Machine-learning estimates, not calculations

According to ML-predicted HSE06, N migration by the vacancy mechanism in HfO2 [Pca21] (polar orthorhombic, on O's site, paired with a vacancy of O, charge -1) has a migration barrier of 2.9 eV.